Surrogate-model predictions

1. low quartz (SiO2), substitutional Li on the Si sublattice beside Ge substituting for Si: ML-predicted HSE06 (remark: shallow levels aren't counted) depth of the +1/0 level below the CBM 6.27 eV
2. diamond cubic Si (space group Fd-3m), single H interstitial adjacent to Se at a site normally held by Si: ML-HSE06 (remark: shallow levels aren't counted) +1/0 thermodynamic level (from VBM) 1.04 eV
3. rutile TiO2 (space group P42/mnm), F_O-Lu_Ti pair: ML-predicted HSE06 charge-neutral pair binding energy 2.85 eV
4. wurtzite GaN, complex of Mn substituting for Ga and S replacing a N atom: estimated HSE06 binding energy at E_F = mid-gap 0.85 eV